Rough figures, taken from calculations and perturbed at random

* zinc-blende GaAs in F-43m, Cu_Ga substitution: approximate HSE06 charge transition level (0/-1) below the conduction band minimum 1.38 eV
* GeO2, Pt(i) [+2], rutile: approximate HSE06 long-range migration barrier (along [0 0 1]) 1.85 eV
* monoclinic HfO2 in P21/c, single Ca atom replacing Hf as a nearest neighbour of an interstitial H atom: approximate HSE06 (remark: the host may rearrange around Ca_Hf(0)) neutral binding energy 3.97 eV
* zinc-blende BAs, As_B substitutional defect immediately neighbouring Si occupying one B site: approximate HSE06 binding energy for As_B(0) + Si_B(+1) + 2 e⁻ → As_B–Si_B(-1) 0.89 eV